Estimated by a model fitted to DFT

Calculations on Mo substituting for Al paired with the Mn_Al substitutional defect at nearest-neighbour distance in wurtzite AlN with estimated HSE06 (remark: shallow levels aren't counted) yield a thermodynamic -1/-2 level above the valence band of 5.16 eV.
With ML-HSE06, we obtain for the La_Cd-Cu_i pair in zinc-blende CdTe a charge-neutral pair binding energy of -0.15 eV.
Calculations on Ag in place of one Ga atom paired with a Hf atom occupying a Ga site in wurtzite GaN with estimated HSE06 yield a neutral complex dissociation energy of 2.94 eV.
With surrogate HSE06, we obtain for the I_P-P_In complex in zinc-blende InP an association energy for I_P(+2) + P_In(0) → I_P–P_In(+2) of 1.08 eV.
Calculations on a complex of N on the As site and an extra, interstitial Cu atom in zinc-blende GaAs with ML-estimated HSE06 yield a binding energy (positive if they attract) (N_As(0) + Cu_i(-1) → N_As–Cu_i(-1)) of 0.61 eV.
Calculations on the nearest-neighbour configuration of substitutional F on the O site and interstitial Mn in HfO2 in Pca21 with ML-predicted HSE06 yield a Fermi-level-dependent binding energy at the host's own trapped hole's level of -1.22 eV.
With estimated HSE06, we obtain for the Cu_i-Fe_i pair in α-quartz SiO2 (remark: shallow levels aren't counted) a ε(+2/+1) referenced to the valence band edge of 2.98 eV.
With ML-r2SCAN, we obtain for interstitially diffusing Hf, q = 0 in CaF2 in Fm-3m (fluorite-type) a migration enthalpy of 1.37 eV.
Calculations on a single In atom replacing Hf with Ta at a site normally held by Hf as its nearest neighbour in Hf0.5Zr0.5O2 in hafnia's polar orthorhombic form, with Hf and Zr in alternate (001) planes with estimated HSE06 yield an energy released by the reaction In_Hf(0) + Ta_Hf(+1) → In_Hf–Ta_Hf(+1) of 0.1 eV.
Calculations on the C_Si-Li_i complex in β-Si3N4 with surrogate HSE06 yield a binding energy for all-neutral constituents of 2.87 eV.
Calculations on a complex of substitutional Be on the Al sublattice and an extra, interstitial Cl atom in zinc-blende AlAs with estimated HSE06 yield a fixed-charge binding energy for Be_Al(-1) + Cl_i(+1) → Be_Al–Cl_i(0) of 0.92 eV.
Calculations on the P_C-Ni_i complex in C in Fd-3m with ML-predicted HSE06 yield an equilibrium binding energy at the valence band's top of -1.39 eV.
Calculations on the Ca_Mo-Ta_Mo complex in bulk 2H-MoS2 with ML-predicted HSE06 yield a binding energy (positive if they attract) (Ca_Mo(0) + Ta_Mo(-1) + h⁺ → Ca_Mo–Ta_Mo(0)) of 0.46 eV.
With surrogate HSE06, we obtain for Ca on C's site next to interstitial O in 4H-SiC a binding energy for Ca_C(+2) + O_i(+1) → Ca_C–O_i(+3) of 1.87 eV.
Calculations on the S interstitial, q = -2 in LaAlO3 (rhombohedral) with ML-estimated r2SCAN yield a diffusion barrier of 1.27 eV.
With surrogate HSE06, we obtain for Sc on Zr's site next to interstitial F in zircon-type ZrSiO4 a neutral-state association energy of 1.07 eV.